a-Si$_{26.7}$Sr$_{12.6}$O$_{50.4}$N$_{10.3}$ / an ML model of a learned potential / density ρ 3.20 g/cc
Ti$_{3}$Al(0001) on RbYS$_{2}$(11$\bar{2}$0) / ML-r²SCAN+rVV10 (remark: this method failed a lab check) / work of separation 1.32 J/m²
orthorhombic AuBaLaSe$_{2}$Te in Cmcm / ML-r²SCAN and r²SCAN+rVV10 / optical dielectric constant 7.31
orthorhombic AgMg$_{3}$Y$_{2}$ in Pmm2 / ML-r2SCAN / estimated band-gap energy 0.00 eV